Estimated by a model fitted to DFT

| compound | functional | ideal work of separation (W_sep) [J m⁻²] |
|---|---|---|
| P-3m1 PtTe2(0001) on C2/m Ni3Sn4(20-1) | ML-predicted r2SCAN+rVV10 | 1.02 |